Surrogate-model predictions

zinc blende gallium monoarsenide (F-43m, no. 216), Te–Sc complex (Te_As–Sc_Ga); ML-estimated HSE06 hybrid DFT; binding energy (positive if bound) for Fermi level at the conduction band minimum: 0.09 eV
3C-SiC (F-43m), Mg on Si's site next to Pd on C's site; ML-estimated HSE06 hybrid DFT; binding energy (positive if bound) for neutral pair from neutral constituents: 3.45 eV